Estimates, from a fitted model

# ML-estimated highest zone-centre phonon frequency [wavenumbers]; ML-estimated atomic volume Ω [Å³]; ML-estimated Debye temperature [kelvin]; ML-estimated linear thermal expansion coefficient [10⁻⁶ K⁻¹]; ML-estimated total thermal conductivity [W/(m K)]
KNb(GeO3)3 [P-6c2]: 980 15.1 396 5.4 2.14
BeAs2: 540 19.0 417 7.5 22.0
Pt0.07Ru0.93: 260 13.7 510 6.9 73
Ti4Te16Rh3: 260 26 187 14.5 5.5
Ca2PCl5O17: 1200 14.5 300 34.8 1.52
Lu0.7Ho0.3Bi2BrO4: 550 17.0 266 13.5 1.43
KTe24Mn6Nb7 [#11]: 250 28 159 15.4 1.18
Cu2TiO4: 770 10.8 451 9.5 3.55
MnH2S2: 2600 16.3 265 14.5 3.16
Ni7Ge10: 280 14.3 356 14.0 32.2
RbLiCuF4: 600 13.8 316 21.8 1.60
BiSI0.56F0.44: 350 26 152 20.4 0.73
Ba0.9Sr0.1Co9Pb4: 260 16.4 211 16.4 5.3
KAg(CO)2: 1800 16.3 242 24.7 1.53
ScSiB6: 1000 10.0 844 5.4 33.0
AlSb0.93Bi0.07: 340 29 287 4.2 17.9
LuSbO4 [#141]: 810 12.7 386 6.3 6.7
LiFeSb: 300 17.6 261 21.2 4.32
europium(III) iodide: 140 40 116 25.1 0.95
Li6CaO4: 610 9.5 788 19.4 7.0
NaTa(SiO3)3: 1200 13.3 486 6.1 2.29
Er2(WO4)3: 980 14.3 298 6.9 2.41
Li2VMn3O8: 770 10.4 507 12.4 2.68
Nd2PdN2: 530 16.7 311 11.3 9.2
Cs6BaZrPd3N8: 990 24 181 21.5 1.30
BrPd2: 210 18.9 180 19.4 9.8
NdCdO3: 600 14.3 345 10.1 2.89
Eu2Re3Zn4P8: 420 18.1 308 9.5 3.04
Rb3Sb2Cl9: 310 32 167 33.6 0.50
NiCS3 [#167]: 1100 16.3 326 15.3 4.30
ErCo0.2Fe0.8O3: 680 11.2 462 9.1 3.30
Rb2TiI6: 220 41 109 38.0 0.451